All results below come from a machine-learned surrogate that estimates what the named method would give; none is a calculation or measurement. Some random noise has been added.

The ML-estimated r2SCAN result for the interface segregation energy of In at a site normally held by Si located at the Si(110)/HfN boundary (remark: an idealized interface) is about -1.4 eV.
According to ML-estimated r2SCAN, the interface segregation energy (lowest-energy interface site minus semiconductor bulk site) for Mo8P5 on Si(111) with substitutional Zn on the Si site at the interface (remark: an idealized interface) equals -1.9 eV.
[ML-estimated r2SCAN] The minimum segregation energy (interface minus semiconductor interior, at the most favourable site) for the Sb/Si(001) heterointerface hosting one Pd atom in an interstitial position (remark: an idealized interface) is -0.96 eV.
For an extra Li atom between lattice sites placed at the PdGa-on-Si(110) interface (remark: an idealized interface), the ML-estimated r2SCAN segregation energy (final minus initial energy as the dopant leaves the semiconductor interior for the best interface site) is about -1.0 eV.
The ML-estimated r2SCAN number for the interface segregation energy of an interface between amorphous Lu2O3 and Ge(001) containing N on the Ge sublattice (remark: an idealized interface; a learned potential made the glass) is -1.0 eV.
The ML-estimated r2SCAN data give the segregation energy (best interface site versus semiconductor bulk, negative values favour pile-up) for the PdSn/Si(111) heterointerface hosting P occupying one Si site (remark: an idealized interface) as about -0.9 eV.
Property: bulk-to-interface segregation energy; system: Bi occupying one Ge site where Li (bcc) meets Ge(001) (remark: an idealized interface); ML-estimated r2SCAN value: -1.77 eV.
For the segregation energy (final minus initial energy as the dopant leaves the semiconductor interior for the best interface site) of ErBi on Si(111) with Ta at an interstitial site at the interface (remark: an idealized interface), ML-estimated r2SCAN yields about -1.9 eV.
